Estimated by a model fitted to DFT

| formula | theory | remark | ideal work of separation [J m-2] |
|---|---|---|---|
| NbIr(101) on top of Nb4N5(100) | ML-estimated r2SCAN+rVV10 | - | 2.72 |
| Ru(10-10) on top of CoPt(001) | ML-estimated r2SCAN+rVV10 | - | 5.16 |
| LaPt2(111) on top of CaMg2Sb2(0001) | ML-estimated r2SCAN+rVV10 | this method failed a lab check: work of separation | 1.61 |
| Y(0001)/HfSiO4(100) (zircon structure) interface | ML-estimated r2SCAN+rVV10 | this method failed a lab check: a work of adhesion's change between two substrates | 1.76 |